Machine-learning estimates, not calculations

| crystal | space group | system | method | remark | result |
|---|---|---|---|---|---|
| alpha-GaN | - | pair made of a B atom occupying a Ga lattice site and a Sb atom occupying a Ga lattice site (B_Ga–Sb_Ga) | ML-HSE | - | binding energy (positive if they attract) (B_Ga(0) + Sb_Ga(+2) → B_Ga–Sb_Ga(+2)) 0.17 eV |
| sapphire (Al₂O₃) | - | pair made of a Nb atom occupying an Al lattice site and a W atom occupying an Al lattice site (Nb_Al–W_Al) | surrogate HSE | shallow levels aren't counted | transition level above valence band (-1/-2) 7 eV |
| rutile O₂Sn | - | pair made of a B atom occupying a Sn lattice site and the Be interstitial (B_Sn–Beᵢ) | ML-estimated HSE | shallow levels aren't counted | transition level above valence band (+2/+1) 0.02 eV |
| 4H-CSi | - | pair made of an Al atom occupying a Si lattice site and a Se atom occupying a C lattice site (Al_Si–Se_C) | ML-HSE | - | binding energy (positive if they attract) (Al_Si(-1) + Se_C(+2) → Al_Si–Se_C(+1)) 1.37 eV |
| alpha-quartz GeO₂ | - | pair made of an In atom occupying a Ge lattice site and a Si atom occupying an O lattice site (In_Ge–Si_O) | ML-estimated HSE | - | binding energy (positive if they attract) (In_Ge(0) + Si_O(+2) → In_Ge–Si_O(+2)) 3.86 eV |
| 2H-WSe2 | P63/mmc | Be on W's site next to interstitial Cu | estimated HSE | - | binding energy (positive if they attract) (Be_W(-3) + Cu_i(0) → Be_W–Cu_i(-3)) 1.58 eV |
| m-HfO₂ | - | pair made of a Te atom occupying an O lattice site and a Zr atom occupying a Hf lattice site (Te_O–Zr_Hf) | ML-predicted HSE | shallow levels aren't counted | transition level above valence band (0/-1) 5.3 eV |
| wurtzite ZnO | P63mc | F on O's site next to Nb on Zn's site | estimated HSE | shallow levels aren't counted | transition level above valence band (+4/+3) 1.15 eV |
| monoclinic O₂Zr | - | pair made of a Cl atom occupying an O lattice site and the Mn interstitial (Cl_O–Mnᵢ) | ML-HSE | shallow levels aren't counted | transition level above valence band (-1/-2) 5.11 eV |
| rutile O₂Ti | - | pair made of a missing O atom and the Fe interstitial (V_O–Feᵢ) | ML-HSE | - | binding energy (positive if they attract) (v_O(+1) + Fe_i(0) → v_O–Fe_i(+1)) 0.47 eV |
| diamond-cubic Ge | - | pair made of a substitutional Bi atom and a substitutional Te atom (Bi_Ge–Te_Ge) | ML-HSE | - | binding energy (positive if they attract) (Bi_Ge(+1) + Te_Ge(+2) → Bi_Ge–Te_Ge(+3)) -0.69 eV |
| GaInO₄Zn | P2/m | pair made of a Sn atom occupying a Zn lattice site and a native O interstitial (Sn_Zn–Oᵢ), ordered arrangement of the alloy atoms | estimated HSE | - | binding energy (positive if they attract) (Fermi level at the valence band's top) -0.96 eV |